Machine-learning estimates, not calculations

[ML-predicted r²SCAN+rVV10] delafossite PtCoO2(0001)/α-Ti3SiC2(0001) interface: ideal work of separation = 7.42 J/m2
[ML-predicted r²SCAN+rVV10] P3121 IrGe4(10-11) on Im-3m Mo(100): ideal work of separation = 4.04 J/m2